Machine-learning estimates, not calculations

At the ML-DFT-HSE06 level, Cu on Hf's site next to a vacancy of Hf in monoclinic HfO2 [P21/c] shows a binding energy (positive if they attract) (Cu_Hf(-2) + v_Hf(0) → Cu_Hf–v_Hf(-2)) of 1.24 eV.